Predictions of a model fitted to DFT for materials that may not exist.

Formula & Space group & Theory & Mean imaginary dielectric constant ε₂ due to interband transitions at wavelengths of 800 to 2500 nm \\
\hline
Be2Pt2Y & C2/m, #12 & ML-DFT-r2SCAN & 34.7 \\
Co18Al8Mn3Dy4 & P-42m, #111 & ML-DFT-r2SCAN & 38.5 \\
Ag2YSmCa3Ge6 & P21/m, #11 & ML-DFT-r2SCAN & 16.7 \\
Zr2Sr4B2C3 & P-6m2, #187 & ML-DFT-r2SCAN & 16.8 \\
AgNi6Mn & Pnma, #62 & ML-DFT-r2SCAN & 38.2 \\
V2Sc3C4 & R-3m, #166 & ML-DFT-r2SCAN & 25.8 \\
MgW4Ir5 & P1 & ML-DFT-r2SCAN & 39.7 \\
Sn2MgCa & P4/mmm, #123 & ML-DFT-r2SCAN & 29.7 \\
Cu2ScSiGe & Pbam, #55 & ML-DFT-r2SCAN & 30.1 \\
Y6Ni2Ag & Immm & ML-DFT-r2SCAN & 37.6 \\
Co2IrY3 & Cmmm, #65 & ML-DFT-r2SCAN & 28.0 \\
SnSc5Zr6 & P1, #1 & ML-DFT-r2SCAN & 46.0 \\
Au8LaBaB2 & P6/mmm, #191 & ML-DFT-r2SCAN & 33.5 \\
Sc8GeLa3S3 & R-3m, #166 & ML-r2SCAN+rVV10 & 32.9 \\
In5Sr5Si & P-6m2, #187 & ML-DFT-r2SCAN & 28.3 \\
Ga5Au7Y & Imm2, #44 & ML-DFT-r2SCAN & 69.2 \\
PtCuMg2 & P21/m & ML-DFT-r2SCAN & 36.6 \\
Pt2Ca2Si3 & Cmcm, #63 & ML-DFT-r2SCAN & 18.4 \\
DyMgPd & P-62m & ML-DFT-r2SCAN & 41.6 \\
Hf3Ga3Ni3SbMo3Pt2 & Pmmn & ML-DFT-r2SCAN & 29.9 \\
CaHf2C & Cmcm, #63 & ML-DFT-r2SCAN & 23.3 \\
DyZr3N2 & C2/m & ML-DFT-r2SCAN & 26.7 \\
Pt9AuSb2 & P4/mmm, #123 & ML-DFT-r2SCAN & 44.2 \\
BiAlSc & Pnma, #62 & ML-DFT-r2SCAN & 31.8 \\